At the ML-RPBE level, the (100) facet of triclinic Tl2W2O9 [P-1] shows a C adsorption energy (RPBE) of 4.02 eV.
According to ML-r2SCAN+rVV10, trigonal La2O2S(01-11) with a cubic Ge(100) overlayer (remark: this method failed a lab check) has an ideal work of separation (W_sep) of 0.93 J/m^2.
At the ML-r2SCAN level, amorphous S89Al11 oxynitride with 27% N (remark: a learned potential made the glass) shows an estimated band gap (tail states included) of 3.13 eV.
According to ML-r2SCAN, hexagonal SmPtMn [P-62m] has an elastic shear modulus of 36.5 GPa.
At the ML-r2SCAN+rVV10 level, the interface between Zn(0001) and Sc2Si2O7(111) (thortveitite type) (remark: this method failed a lab check) shows a separation work of 0.49 J/m^2.
According to ML-r2SCAN, tetragonal La25Ti [P4/m] has a free-carrier plasma frequency of 2.36 eV.
At the ML-r2SCAN level, BeMo2O7 [C2/c] shows a bulk modulus K of 42.6 GPa.
At the ML-r2SCAN, quasi-harmonic to first order level, cubic CdGa31As3S32 [Fm-3m] shows a r²SCAN orientation-averaged coefficient of linear thermal expansion at 300 K of 14.7 ×10⁻⁶ K⁻¹.
At the ML-r2SCAN with HSE06's shift level, amorphous Mg86Si9Ba5 oxide (remark: a learned potential made the glass; this method failed a lab check) shows an estimated Tauc band gap of 4.58 eV.
According to ML-r2SCAN, the (0001) facet of rhombohedral La7ScO12 [R-3] has an ionization potential (IP) of 4.47 eV.
At the ML-HSE06 + SOC level, the Zn0.5Mg0.5S0.625Se0.375/ZnSe interface, strained to InP (001) (remark: this method failed a lab check) shows a conduction band step from Zn0.5Mg0.5S0.625Se0.375 to ZnSe of -0.33 eV.
According to ML-r2SCAN, Cu and Ge on each other's sites in Cu3GeO2(VO4)2 [P21/m] (charge: 0) has a ΔE for site exchange of a nearby atom pair of 1.90 eV.